Machine-learning estimates for possibly hypothetical materials (not first-principles results)

Calculations on neutral V_{H} in KI₂F₁₂H in I4/mcm, #140 (H-rich) with ML-r2SCAN yield a unrelaxed formation energy of 3.71 eV. Calculations on a neutral Cd vacancy in CdTe in P63mc (Cd-rich) with ML-r2SCAN+rVV10 yield a unrelaxed formation energy of 3.23 eV.